# ML estimates for real and hypothetical materials

1. monolayer GaSe on NiSi2(111): ML-r²SCAN+rVV10 with HSE06 band edges (remark: this method failed a lab check) electron barrier 1.20 eV